Properties predicted by machine learning for possibly hypothetical materials:

Calculations on SrCa3PbS6(100) surface (Pnma, orthorhombic) with ML-r2SCAN+rVV10 yield an ionization potential of 5.20 eV.

With ML-r2SCAN meta-GGA, we obtain for Ga4Zr3O12(010) surface (C2/m, monoclinic) an ionization potential of 6.73 eV.

Calculations on Ra4Zr2SiS10(1-11) surface (P-1, triclinic) with ML-r2SCAN+rVV10 yield an ionization potential of 4.88 eV.

Calculations on LiMg3GaS5(101) surface (I-42m, tetragonal) with ML-r2SCAN meta-GGA yield an ionization potential of 6.14 eV.

With ML-r2SCAN+rVV10, we obtain for BiNiO2F(001) surface (P4mm, tetragonal) an ionization potential of 5.33 eV.

Calculations on the (001) surface of Lu6Ti3Fe8AgO26 (P1) with ML-r2SCAN+U+rVV10 yield an ionization potential of 4.73 eV.

With ML-r2SCAN+rVV10, we obtain for ScVTe2O8(100) surface (P21/c, monoclinic) an ionization potential of 7.46 eV.

With ML-r2SCAN meta-GGA, we obtain for YHgIO6(0001) surface (P312, trigonal) an ionization potential of 7.23 eV.